Ti$_{2}$Cr$_{3}$Si [No. 166] by ML-r²SCAN => permittivity at 633 nm (ε1) -2.0
BaSr3O4 [Cm], Ca on Sr's site, in the growth that favours it most by ML-r²SCAN with HSE06 band edges (remark: further charges may be stable) => formation energy with Fermi level at valence band top (charge +1) -0.21 eV
Hf$_{3}$Ni$_{2}$Zn$_{9}$ [No. 71] by ML-r²SCAN => sunlight absorbed by an opaque piece 39.8 %
Cd$_{2}$SnBr$_{6}$ [No. 162] by ML-r²SCAN+rVV10 => vibrational free energy (100 K) 6.1 meV/atom
GaGeAsSe [No. 156] by ML-r²SCAN+rVV10 => density 5.06 g/cm³
C20H32CoN6O12 [P-1] by ML-r²SCAN + spin-orbit coupling => valence spin splitting 0.00 meV
Ta$_{2}$Ni/cadmium selenide (000$\bar{1}$) Schottky junction by ML-r²SCAN with HSE06 band edges (remark: this method failed a lab check) => hole barrier 1.25 eV
Ga$_{2}$GeS$_{4}$ [No. 87] by ML-r²SCAN+rVV10 => formation energy with spin-orbit coupling -0.56 eV/atom
La$_{3}$Ga$_{4}$Fe$_{2}$Ni$_{2}$ [No. 217] by ML-r²SCAN => sunlight absorbed by an opaque piece 43.7 %
ZrPdGa [P-62m], neutral Pd vacancy, Pd-rich by ML-r²SCAN => unrelaxed formation energy 2.52 eV
Tm$_{2}$CuO$_{4}$ [No. 14] by ML-r²SCAN+U (remark: 4f moments left out) => largest atomic moment 0.64 μB
AgScS$_{2}$ [No. 164] by ML-r²SCAN+rVV10 shifted to the HSE06 gap => refractive index at 589 nm (across c) 3.12
YAuIn$_{2}$ [No. 139] by ML-r²SCAN => interband ε2 (1 eV) 61
YNiGeMn [Cmcm] by ML-r²SCAN => bulk over shear modulus 1.74
ZnWN$_{2}$ [No. 186] by ML-r²SCAN shifted to the HSE06 gap => refractive index at 589 nm (across c) 3.84
Ta$_{3}$VMo$_{4}$ [No. 123] by ML-r²SCAN => mean sound speed 2.74 km/s